Task: estimate the ML-r²SCAN result for the bismuth–niobium anti-site defect pair in bismuth indium niobium oxide (BiInNbO₆) [P4₂nm] (charge: 0).
Answer: site-exchange energy for two neighboring atoms -0.12 eV

Q: What does ML-r²SCAN+rVV10 give for amorphous Al51B34Ge15 oxide (remark: a learned potential made the glass)?
A: The mass density (ρ) is 3.00 g/cm3.

Q: What does ML-r²SCAN+rVV10 give for sodium silver bromide (Na₃AgBr₄) [Pmn2₁]?
A: The effective mass (holes) is 3.3 m₀.

Q: What does ML-r²SCAN give for the (11-20) face of Lu-Al compound Lu₂Al [P6₃/mmc]?
A: The E_surf is 1.25 J m⁻².